β-(Al0.375Ga0.625)2O3/β-AlGaO3 heterojunction, pseudomorphic on β-Al0.75Ga1.25O3(001)
functional: an ML model of a dielectric-dependent hybrid with spin–orbit coupling
remark: this method failed a lab check
conduction band step from β-Al0.75Ga1.25O3 to β-AlGaO3: 0.29 eV

Ba0.5Sr0.5ZrO3/BaSnO3 heterojunction, pseudomorphic on YInO3(001)
functional: an ML model of a dielectric-dependent hybrid with spin–orbit coupling
remark: this method failed a lab check
conduction band step from Ba0.5Sr0.5ZrO3 to BaSnO3: -2.22 eV

BiLuO3/K0.5Ag0.5TaO3 on PbSnO3(001)
functional: an ML model of a dielectric-dependent hybrid with spin–orbit coupling
remark: this method failed a lab check
conduction band step from BiLuO3 to K0.5Ag0.5TaO3: -0.79 eV

β-In0.5Ga1.5O3/β-Al1.5Ga0.5O3 on β-Al0.75In0.25GaO3(001)
functional: an ML model of a dielectric-dependent hybrid with spin–orbit coupling
remark: this method failed a lab check
conduction band step from β-In0.5Ga1.5O3 to β-Al1.5Ga0.5O3: 1.59 eV

BiScO3/Ba0.5Pb0.5Zr0.5Sn0.5O3 heterojunction, pseudomorphic on CaTiO3(001)
functional: an ML model of a dielectric-dependent hybrid with spin–orbit coupling
remark: this method failed a lab check
conduction band step from BiScO3 to Ba0.5Pb0.5Zr0.5Sn0.5O3: -0.03 eV

SrTiO3/BiAl0.25Sc0.75O3 heterojunction, pseudomorphic on NdScO3(001)
functional: an ML model of a dielectric-dependent hybrid with spin–orbit coupling
remark: this method failed a lab check
conduction band step from SrTiO3 to BiAl0.25Sc0.75O3: 0.51 eV

β-Al0.5In0.5GaO3/β-Al0.5Ga1.5O3 on β-In0.5Ga1.5O3(010)
functional: an ML model of a dielectric-dependent hybrid with spin–orbit coupling
remark: this method failed a lab check
conduction band step from β-Al0.5In0.5GaO3 to β-Al0.5Ga1.5O3: 0.37 eV

K0.5Na0.5TaO3/K0.5Na0.5SbO3 heterojunction, pseudomorphic on BaTiO3(001)
functional: an ML model of a dielectric-dependent hybrid with spin–orbit coupling
remark: this method failed a lab check
conduction band step from K0.5Na0.5TaO3 to K0.5Na0.5SbO3: -2.14 eV

Sr0.5Pb0.5SnO3/Ba0.5Pb0.5Hf0.25Ti0.75O3 on SrTiO3(001)
functional: an ML model of a dielectric-dependent hybrid with spin–orbit coupling
remark: this method failed a lab check
conduction band step from Sr0.5Pb0.5SnO3 to Ba0.5Pb0.5Hf0.25Ti0.75O3: -0.63 eV

Ba0.5Sr0.5TiO3/KNbO3 on SrTiO3(001)
functional: an ML model of a dielectric-dependent hybrid with spin–orbit coupling
remark: this method failed a lab check
conduction band step from Ba0.5Sr0.5TiO3 to KNbO3: -0.63 eV

Y0.5Bi0.5Al0.75Sc0.25O3/Ca0.5Pb0.5Sn0.75Ge0.25O3 heterojunction, pseudomorphic on Ba0.5Sr0.5Zr0.25Ti0.75O3(001)
functional: an ML model of a dielectric-dependent hybrid with spin–orbit coupling
remark: this method failed a lab check
conduction band step from Y0.5Bi0.5Al0.75Sc0.25O3 to Ca0.5Pb0.5Sn0.75Ge0.25O3: -1.29 eV

β-Al0.75In0.25GaO3/β-AlGaO3 heterojunction, pseudomorphic on β-Al1.25In0.5Ga0.25O3(−201)
functional: an ML model of a dielectric-dependent hybrid with spin–orbit coupling
remark: this method failed a lab check
conduction band step from β-Al0.75In0.25GaO3 to β-AlGaO3: 0.26 eV

β-Al0.5In0.25Ga1.25O3/β-AlIn0.5Ga0.5O3 heterojunction, pseudomorphic on β-Al0.75In0.25GaO3(−201)
functional: an ML model of a dielectric-dependent hybrid with spin–orbit coupling
remark: this method failed a lab check
conduction band step from β-Al0.5In0.25Ga1.25O3 to β-AlIn0.5Ga0.5O3: 0.04 eV

β-In0.25Ga1.75O3/β-AlIn0.5Ga0.5O3 on β-AlGaO3(010)
functional: an ML model of a dielectric-dependent hybrid with spin–orbit coupling
remark: this method failed a lab check
conduction band step from β-In0.25Ga1.75O3 to β-AlIn0.5Ga0.5O3: 0.23 eV

KTaO3/SrGeO3 heterojunction, pseudomorphic on NaTaO3(001)
functional: an ML model of a dielectric-dependent hybrid with spin–orbit coupling
remark: this method failed a lab check
conduction band step from KTaO3 to SrGeO3: -1.26 eV

β-Ga2O3/β-(Al0.75In0.25)2O3 heterojunction, pseudomorphic on β-Al1.25Ga0.75O3(001)
functional: an ML model of a dielectric-dependent hybrid with spin–orbit coupling
remark: this method failed a lab check
conduction band step from β-Ga2O3 to β-Al1.5In0.5O3: 0.75 eV

K0.5Ag0.5TaO3/SrZr0.25Sn0.75O3 heterojunction, pseudomorphic on BaZr0.75Ti0.25O3(001)
functional: an ML model of a dielectric-dependent hybrid with spin–orbit coupling
remark: this method failed a lab check
conduction band step from K0.5Ag0.5TaO3 to SrZr0.25Sn0.75O3: 0.96 eV

PbZrO3/AgNbO3 heterojunction, pseudomorphic on KTaO3(001)
functional: an ML model of a dielectric-dependent hybrid with spin–orbit coupling
remark: this method failed a lab check
conduction band step from PbZrO3 to AgNbO3: -0.99 eV

LaLuO3/KNbO3 heterojunction, pseudomorphic on SrSnO3(001)
functional: an ML model of a dielectric-dependent hybrid with spin–orbit coupling
remark: this method failed a lab check
conduction band step from LaLuO3 to KNbO3: -3.94 eV

Ba0.5Pb0.5Sn0.5Ti0.5O3/KNbO3 heterojunction, pseudomorphic on KTa0.5Nb0.5O3(001)
functional: an ML model of a dielectric-dependent hybrid with spin–orbit coupling
remark: this method failed a lab check
conduction band step from Ba0.5Pb0.5Sn0.5Ti0.5O3 to KNbO3: -1.50 eV

β-(Al0.75Ga0.25)2O3/β-(Al0.375Ga0.625)2O3 heterojunction, pseudomorphic on β-Al0.75In0.25GaO3(001)
functional: an ML model of a dielectric-dependent hybrid with spin–orbit coupling
remark: this method failed a lab check
conduction band step from β-Al1.5Ga0.5O3 to β-Al0.75Ga1.25O3: -0.65 eV

NaNbO3/BiAl0.75Ga0.25O3 heterojunction, pseudomorphic on NaNbO3(001)
functional: an ML model of a dielectric-dependent hybrid with spin–orbit coupling
remark: this method failed a lab check
conduction band step from NaNbO3 to BiAl0.75Ga0.25O3: 0.30 eV

Sr0.5Pb0.5Zr0.5Sn0.5O3/SrZrO3 on PbZr0.5Ge0.5O3(001)
functional: an ML model of a dielectric-dependent hybrid with spin–orbit coupling
remark: this method failed a lab check
conduction band step from Sr0.5Pb0.5Zr0.5Sn0.5O3 to SrZrO3: 0.46 eV

KTaO3/LaSc0.75In0.25O3 heterojunction, pseudomorphic on SrTiO3(001)
functional: an ML model of a dielectric-dependent hybrid with spin–orbit coupling
remark: this method failed a lab check
conduction band step from KTaO3 to LaSc0.75In0.25O3: 2.96 eV

Ba0.5Sr0.5Zr0.25Hf0.75O3/La0.5Y0.5ScO3 on SrTiO3(001)
functional: an ML model of a dielectric-dependent hybrid with spin–orbit coupling
remark: this method failed a lab check
conduction band step from Ba0.5Sr0.5Zr0.25Hf0.75O3 to La0.5Y0.5ScO3: 1.04 eV

β-(Al0.125Ga0.875)2O3/β-Al0.5In0.5GaO3 heterojunction, pseudomorphic on β-In0.25Ga1.75O3(010)
functional: an ML model of a dielectric-dependent hybrid with spin–orbit coupling
remark: this method failed a lab check
conduction band step from β-Al0.25Ga1.75O3 to β-Al0.5In0.5GaO3: -0.25 eV

β-Al0.75In0.25GaO3/β-(Al0.375Ga0.625)2O3 heterojunction, pseudomorphic on β-AlIn0.25Ga0.75O3(001)
functional: an ML model of a dielectric-dependent hybrid with spin–orbit coupling
remark: this method failed a lab check
conduction band step from β-Al0.75In0.25GaO3 to β-Al0.75Ga1.25O3: 0.22 eV

β-Al0.5In0.25Ga1.25O3/β-(Al0.75In0.25)2O3 heterojunction, pseudomorphic on β-Ga2O3(001)
functional: an ML model of a dielectric-dependent hybrid with spin–orbit coupling
remark: this method failed a lab check
conduction band step from β-Al0.5In0.25Ga1.25O3 to β-Al1.5In0.5O3: 0.60 eV

YScO3/La0.5Y0.5Al0.5Sc0.5O3 heterojunction, pseudomorphic on Ba0.5Ca0.5TiO3(001)
functional: an ML model of a dielectric-dependent hybrid with spin–orbit coupling
remark: this method failed a lab check
conduction band step from YScO3 to La0.5Y0.5Al0.5Sc0.5O3: -0.22 eV

AgTaO3/PbTiO3 on K0.5Ag0.5TaO3(001)
functional: an ML model of a dielectric-dependent hybrid with spin–orbit coupling
remark: this method failed a lab check
conduction band step from AgTaO3 to PbTiO3: -0.31 eV

β-Al1.5In0.5O3/β-AlIn0.25Ga0.75O3 on β-Al1.25In0.25Ga0.5O3(−201)
functional: an ML model of a dielectric-dependent hybrid with spin–orbit coupling
remark: this method failed a lab check
conduction band step from β-Al1.5In0.5O3 to β-AlIn0.25Ga0.75O3: -0.35 eV

SrHf0.5Ti0.5O3/LaScO3 heterojunction, pseudomorphic on LaScO3(001)
functional: an ML model of a dielectric-dependent hybrid with spin–orbit coupling
remark: this method failed a lab check
conduction band step from SrHf0.5Ti0.5O3 to LaScO3: 1.62 eV